ML estimates for real and hypothetical materials

orthorhombic MnFeGe (Pnma, #62) was studied in ML-PBEsol, where its electron-phonon resistivity at 300 K equals 38.0 uOhm cm.